A fitted model's guesses for materials that may not exist (not first-principles results).

ML-r²SCAN+rVV10 run on Sr6Sc4Al2P3N15 (P-1) finished: predicted Eg = 2.21 eV